Machine-learning estimates, not calculations

We ran ML-predicted r2SCAN+rVV10 on cubic BaS(100) on top of rhombohedral NaRhO2(10-14) and found that its ideal work of separation is 0.77 J m-2.
We ran ML-predicted r2SCAN+rVV10 on tetragonal Ti5Se4(110) on top of cubic Ge(110) (remark: this method failed a lab check: work of separation) and found that its ideal work of separation is 1.09 J m-2.